# Learned estimates of DFT results for real and hypothetical materials (not calculations)

Compound, Symmetry, Method, Resistivity times mean free path along worst axis [×10⁻¹⁶ Ω m²]
Sc7In, Immm, ML-DFT-r2SCAN, 47.2
SrCr6Se8, R-3, ML-DFT-r2SCAN, 299
CaIr3Ge2, C222_1, ML-DFT-r2SCAN, 35.6
Cu4InBi8, Pmm2, ML-r2SCAN+rVV10, 26.7
Sc2CoAu, Amm2, ML-DFT-r2SCAN, 33.1
Ni3Ag7Ir13Au2, P-31m, ML-DFT-r2SCAN, 32.4
La8TmCo11Si4, Cccm, ML-DFT-r2SCAN, 65
LaCaPtAu, R3m, ML-DFT-r2SCAN, 23.1
Zr10ON10, P3, ML-DFT-r2SCAN, 28.7
Pt5In, Cmmm, ML-DFT-r2SCAN, 11.9
Ce2TiGa4Ge2, I4/mmm, ML-DFT-r2SCAN, 29.7
Mg2ZrCu, P4/mmm, ML-DFT-r2SCAN, 16.2
La4CuPF2, P2/m, ML-DFT-r2SCAN, 47.7
Nb3Os, Pnma, ML-DFT-r2SCAN, 14.9
Hf2Pd9Al, P4/mmm, ML-DFT-r2SCAN, 44.1
YTe, P6_3/mmc, ML-r2SCAN+rVV10, 42.2
Pd7Ir2Cr2, P-1, ML-DFT-r2SCAN, 20.1
NiCoSnS4, Imma, ML-DFT-r2SCAN, 87
ScHfZnIn, P4mm, ML-DFT-r2SCAN, 39.3
Hf4IrAg3, I4/mmm, ML-DFT-r2SCAN, 20.3
Y3Mg3Pd2Ag, P-62m, ML-DFT-r2SCAN, 23.7
Ti8V4Ga3Au6, Cmmm, ML-DFT-r2SCAN, 61
YPdZn4, I4/mmm, ML-DFT-r2SCAN, 16.3
La2MgAl3Sn4, P-4m2, ML-DFT-r2SCAN, 31.0